ML-r2SCAN meta-GGA gives InRuO4 (Pnma) an effective hole mass of 2.89 m0.
ML-r2SCAN meta-GGA predicts that LiCu2SbS4 (I-42m) has an effective hole mass of 0.92 m0.